Learned estimates of DFT results for real and hypothetical materials:

When a H_i center in tetragonal AgGa3As2Se2 (space group P-4m2, tetragonal) (in the growth limit that most favours this defect) is calculated with ML-r2SCAN with HSE06 band edges (remark: further charges may be stable), the defect formation energy E^f for a mid-gap Fermi level is 1.52 eV.
We ran ML-r2SCAN with HSE06 band edges on a V_As center in orthorhombic Ca3SbAs (space group Pmmn, orthorhombic) (remark: further charges may be stable) and found that its acceptor ionization energy (0/1-) is 1.56 eV.
When orthorhombic AgCrSnS3 (space group Cmcm, orthorhombic) is calculated with ML-r2SCAN, the hole mass is 0.97 m₀.
We ran ML-G0W0 from HSE06 with spin-orbit coupling on Na6CaMg3Ta2Se12 (space group P21/c) and found that its predicted band gap is 2.63 eV.
We ran ML-r2SCAN+rVV10 with HSE06 band edges on WSSe monolayer (Se side down) in contact with Y(10-10) (remark: this method failed a lab check) and found that its n-type Schottky barrier is 0.72 eV.
We ran ML-r2SCAN+rVV10 on the ThSe2 homobilayer (remark: this method failed a lab check) and found that its work of separation is 0.309 J/m2.
We ran ML-r2SCAN on orthorhombic LiRu7N (space group Imm2, orthorhombic) and found that its plasma energy ħω_p is 5.18 eV.
When trigonal Na6RuGe2 (space group P-3m1, trigonal) is calculated with ML-r2SCAN, the shear modulus is 8.5 GPa.